ML estimates:

ML-r²SCAN+rVV10 gives hexagonal WS2 (0001)/cubic ZnSe (111)B, coincidence cell 2 (remark: this method failed a lab check) a work per unit area to separate the interface into two free surfaces of 0.36 J/m².